ML estimates for possibly hypothetical materials (not simulated directly).

## Cu3PSe2S2 (Pc)
ML-r2SCAN and r2SCAN+rVV10 results
birefringence: 0.090

## Ac₆AsP₅ (No. 12)
ML-r2SCAN and r2SCAN+rVV10 results
birefringence: 0.022

## YCr(ScO3)2 (R-3)
ML-HSE06, on the structure from r2SCAN+U, of the electrons alone, at long wavelengths results
birefringence: 0.084

## Nb₂Sn₅O₁₀ (No. 36)
ML-r2SCANh, of the electrons alone, at long wavelengths results
birefringence: 0.098

## Li₈Sb₂Se (No. 71)
ML-r2SCAN and PBEsol+U results
birefringence: 0.136

## InTeO₃F (No. 52)
ML-r²SCAN results
birefringence: 0.145

## Mn₄Ca₇O₁₅ (No. 14)
ML-r2SCAN+U and HSE06 results
birefringence: 0.091

## Mg₄TeSe₂S (No. 1)
ML-HSE06 results
birefringence: 0.011

## Dy₃LaS₆ (No. 11)
ML-r²SCAN results
birefringence: 0.039

## NaIrSe2 (P-3m1)
ML-HSE06 results
birefringence: 1.126

## Nb2O5 (Cmcm)
ML-HSE06 results
birefringence: 0.181

## Bi₂FeO₄ (No. 135)
ML-HSE06 results
birefringence: 0.051

## Ga₂MnSeS₃ (No. 1)
ML-HSE06 results
birefringence: 0.033

## IrSnAlO₆ (No. 139)
ML-HSE06 results
birefringence: 0.250

## LiCa3TaO6 (R-3c)
ML-HSE06 results
birefringence: 0.022

## IrNiMg₂O₆ (No. 87)
ML-HSE06 results
birefringence: 0.112

## HgNaOI (No. 51)
ML-r2SCAN and r2SCAN+rVV10 results
birefringence: 0.211

## HgIn₈Te₃Se₇ (No. 82)
ML-HSE06 results
birefringence: 0.021

## Bi₂SrTe₄ (No. 166)
ML-r2SCAN, of the electrons alone, at long wavelengths results
birefringence: 0.732

## Sn₉VO₂₀ (No. 12)
ML-HSE06 results
birefringence: 0.139

## Ca₇GeTe₈ (No. 225)
ML-r2SCAN, of the electrons alone, at long wavelengths results
birefringence: 0.000

## Al₂CuAgS₄ (No. 67)
ML-HSE06 results
birefringence: 0.077

## TaN₃H₉F₅ (No. 14)
ML-HSE06 results
birefringence: 0.026

## Bi2Se2S (Cmcm)
ML-HSE06 results
birefringence: 0.733